| Crystal | Symmetry | Functional | Average linear CTE at 300 K (r2SCAN) [ppm/°C] |
|---|---|---|---|
| GeSiSe3 | C2/m | ML-r2SCAN+rVV10, quasi-harmonic to first order | 12 |